Approximate values from a learned model (not first-principles results):

With ML-r2SCAN, quasi-harmonic to first order, we obtain for Sm$_2$PbTe [I4$_1$/amd, No. 141] an average linear CTE at 300 K (r2SCAN) of 11.2 ppm/°C.

With ML-r2SCAN, quasi-harmonic to first order, we obtain for Ca$_6$P$_2$NBr$_3$ [C2/m, No. 12] an average linear CTE at 300 K (r2SCAN) of 16.6 ppm/°C.

Calculations on RbSbO$_3$ [C2, No. 5] with ML-r2SCAN, quasi-harmonic to first order yield an average linear CTE at 300 K (r2SCAN) of 14.0 ppm/°C.

Calculations on Sc4Pd3Si [Im-3m] with ML-r2SCAN, quasi-harmonic to first order yield an average linear CTE at 300 K (r2SCAN) of 13.2 ppm/°C.

Calculations on LuZr$_3$Bi$_4$ [C2/m, No. 12] with ML-r2SCAN, quasi-harmonic to first order yield an average linear CTE at 300 K (r2SCAN) of 10.7 ppm/°C.

Calculations on Nb$_3$P$_4$ [P2$_1$/c, No. 14] with ML-r2SCAN, quasi-harmonic to first order yield an average linear CTE at 300 K (r2SCAN) of 7.6 ppm/°C.

Calculations on Nb6CoNi [Pm-3] with ML-r2SCAN, quasi-harmonic to first order yield an average linear CTE at 300 K (r2SCAN) of 6.9 ppm/°C.

Calculations on Sc$_2$BeN [Pmmn, No. 59] with ML-r2SCAN, quasi-harmonic to first order yield an average linear CTE at 300 K (r2SCAN) of 8.5 ppm/°C.